| Formula | Symmetry | System | Method | Remark | Result |
|---|---|---|---|---|---|
| Ge7Si25 | P1, #1 | Sb dopant on a Ge site | ML-HSE | further charges may be stable | donor level (0/+) below E_c 0.02 eV |
| La8PtAu2 | C2/m, #12 | - | ML-r²SCAN | - | single-crystal elastic constant C44 19.5 GPa |
| YAu2Bi3 | Pmc2_1, #26 | - | ML-r²SCAN | - | atomisation energy per atom 3.34 eV/atom |
| K4MgNp3O12 | R-3m | - | ML-r²SCAN+U | - | predicted E_g (with SOC) 1.58 eV |
| CaCuHgO2I2 | Cm, #8 | - | ML-r²SCAN | - | band gap E_g neglecting spin-orbit coupling (r2SCAN) 0.83 eV |
| SrY2NpWN7 | P-1 | - | ML-r²SCAN | - | predicted E_g (with SOC) 0.68 eV |
| Fr2ReO2F4 | Amm2 | - | ML-r²SCAN | - | crystallographic density D_x 6.72 g/cm³ |
| K2Ag2ZrTe4 | C222, #21 | - | ML-r²SCAN+rVV10 and r²SCAN | - | maximum energy harvesting figure of merit 0.28 GPa |
| Cu2Au3Al | Cmmm, #65 | - | ML-r²SCAN | - | reflectance at 633 nm 81.0 % |
| LaZn5Ga2 | Immm, #71 | - | ML-r²SCAN | - | solar-weighted absorptance of an optically thick sample 37.7 % |
| Y4As2Te | I-42d, #122 | - | ML-r²SCAN+rVV10 | - | reflectance at 450 nm 27.6 % |
| La2Ga4SiGe2Rh | Pn-3 | - | ML-r²SCAN | - | longitudinal acoustic velocity 4.47 km s⁻¹ |